Estimates for ideal, clean interfaces

## CaCN2(01-12) [R-3m] deposited on TiO2(112) [I41/amd]
surrogate r2SCAN+rVV10 results
work of separation per unit area: 0.6 J m⁻²

## BaS3(100) [P-421m] deposited on SrS(100) [Fm-3m]
surrogate r2SCAN+rVV10 results
work of separation per unit area: 0.4 J m⁻²